{"compound": "Co2Te3", "space_group": "P21/m, no. 11", "method": "ML-r²SCAN+rVV10", "Young's modulus [GPa]": 92}